Rough figures, taken from calculations and perturbed at random.

At the approximate DFT (r2SCAN) level, the minimum computed energy of the pair at 4.33 Å relative to the pair at its shortest separation (total charge +1) for the F–La complex (F_O–La_Al) in α-Al2O3 is 0.23 eV.
For the minimum computed energy of the pair at 4.5 Å relative to the pair at its shortest separation (total charge +1) of the C–In complex (C_Ga–In_Ga) in wurtzite GaN (P6_3mc), approximate DFT (r2SCAN) yields 0.3 eV.
Our approximate DFT (r2SCAN) estimate of the minimum computed energy of the pair at 3.73 Å relative to the pair at its shortest separation (total charge +1) for the B–O complex (B_Ga–O_N) in wurtzite GaN (P6_3mc) is 0.6 eV.
If approximate DFT (r2SCAN) is used for Ga on Ge's site next to a vacancy of O in rutile GeO2 (P42/mnm), the resulting minimum computed energy of the pair at 4.33 Å relative to the pair at its shortest separation (total charge +1) is about 0.03 eV.
For O on N's site next to O on N's site in BN (F-43m), the minimum computed energy of the pair at 3.61 Å relative to the pair at its shortest separation (total charge +2) expected from approximate DFT (r2SCAN) is about -0.39 eV.
Result for the Ag–As complex (Ag_Cd–As_Te) in zinc-blende CdTe (F-43m), approximate DFT (r2SCAN) level, minimum computed energy of the pair at 5.44 Å relative to the pair at its shortest separation (total charge -2): -0.5 eV.
We consider the S–Sc complex (S_N–Sc_Al) in wurtzite AlN, for which the approximate DFT (r2SCAN) minimum computed energy of the pair at 3.08 Å relative to the pair at its shortest separation (total charge +1) is -0.19 eV.
